Compound & Space group & Method & Remark & Result \\
\hline
cubic CdTe (100)/tetragonal AlInAs$_2$ (112) [zincblende (110)] & - & ML-r2SCAN+rVV10 & this method failed a lab check & work of separation W$_{sep}$ 0.5 J/m2 \\
orthorhombic N$_4$Nd$_2$SrZr & Fmm2, no. 42 & ML-r2SCAN & - & ε(0) 35 \\